| compound | space group | case | theory | remark | (0/-) level relative to the valence band maximum [eV] |
|---|---|---|---|---|---|
| Be1 Cu1 Ga1 Se3 | Cm | F_Se defect | ML-r²SCAN with HSE06 band edges | further charges may be stable | 0.73 |
| germanium disulfide | P42/nmc | Fe_Ge defect | ML-r²SCAN+rVV10 with HSE06 band edges | further charges may be stable | 0.97 |
| La4Fe2O9 | P21/c | interstitial La | ML-DD-RSH-CAM | further charges may be stable | 5.21 |
| NaMg2IO6 | Pnnm | Na vacancy | ML-r²SCAN with HSE06 band edges | further charges may be stable | 1.52 |
| MgZnSe2 | R3m | Li on Mg's site | ML-r²SCAN+rVV10 with HSE06 band edges | further charges may be stable | 0.58 |
| Ga1 O5 Sr1 Ta1 | C2/c | N_O defect | ML-DD-RSH-CAM | further charges may be stable | 3.19 |
| B1 Ga1 Se6 Zn3 | R3 | V_Zn defect | ML-r²SCAN with HSE06 band edges | further charges may be stable | 0.86 |
| Cu1 O1 Se1 Y1 | P4/nmm | H_i defect | ML-r²SCAN with HSE06 band edges | further charges may be stable | 1.17 |
| Ag2 F6 Hf1 | P-62m | S_F defect | ML-r²SCAN with HSE06 band edges | further charges may be stable | 2.52 |
| Mo7 S16 Tc1 | Amm2 | H_i defect | ML-HSE | further charges may be stable | 1.10 |
| Al1 Rb1 Te2 | C2/c | V_Al defect | ML-r²SCAN+rVV10 with HSE06 band edges | further charges may be stable | 0.97 |
| scandium orthoborate | No. 167 | Cu incorporated on the B sublattice | ML-r²SCAN with HSE06 band edges | further charges may be stable | 2.97 |
| Y2O3 | Ia-3 | C on O's site | ML-r²SCAN | further charges may be stable | 3.31 |
| Ba3 Ir2 K1 Nb1 O12 | R3m | O_i defect | ML-r²SCAN with HSE06 band edges | further charges may be stable | 1.43 |
| walstromite (BaCa2Si3O9) | - | N_O defect | ML-r²SCAN with HSE06 band edges | further charges may be stable | 2.17 |
| Cd1 Ga1 Sb1 Se1 | R3m | Mg_Ga defect | ML-r²SCAN+rVV10 with HSE06 band edges | further charges may be stable | 0.01 |
| Pb2(BO3)Br | P321 | Cl on O's site | ML-HSE | further charges may be stable | 3.49 |
| BaZn(CO3)F2 | P63/m | Al on Zn's site | ML-HSE | further charges may be stable | 6.44 |
| Cu2 Ge1 Mg1 Te4 | I-42m | V_Mg defect | ML-r²SCAN+rVV10 with HSE06 band edges | further charges may be stable | 0.05 |
| Ba1 Cu2 Se2 | Pnma | V_Cu defect | ML-HSE | further charges may be stable | 0.01 |
| Al4 Ba1 O7 | Pnma | N_O defect | ML-HSE | further charges may be stable | 2.40 |
| Ca1 O3 Sr2 | P-3m1 | Li_Ca defect | ML-r²SCAN with HSE06 band edges | further charges may be stable | 1.01 |
| Ba2 Pa1 Sb3 | C2/m | Ti_Sb defect | ML-r²SCAN+rVV10 with HSE06 band edges | further charges may be stable | 0.59 |
| Bi1 O4 Te1 | C2 | Cl_O defect | ML-HSE | further charges may be stable | 2.63 |
| Si | Fd-3m | interstitial Si | ML-r²SCAN with HSE06 band edges | further charges may be stable | 1.10 |
| IrSbSe | P213 | In on Se's site | ML-r²SCAN with HSE06 band edges | further charges may be stable | 0.15 |
| Ti3Sn5S12 | Pm | Sn on S's site | ML-r²SCAN+rVV10 with HSE06 band edges | further charges may be stable | 0.49 |
| Bi2Te2Se | R-3m | Ni on Bi's site | ML-r²SCAN+rVV10 with HSE06 band edges | further charges may be stable | 0.20 |
| ordered Hg0.25Cd0.75Se | Pmn21 | Li_Hg defect | ML-HSE | further charges may be stable | 0.03 |
| ordered Zn0.125Cd0.875Te | F-43m | Cd_Te defect | ML-r²SCAN+rVV10 with HSE06 band edges | further charges may be stable | 1.54 |
| YOF | P4/nmm | Hf on Y's site | ML-DD-RSH-CAM | further charges may be stable | 7.12 |
| Mg1 Na1 P1 | P4/nmm | V_P defect | ML-DD-RSH-CAM | further charges may be stable | 2.54 |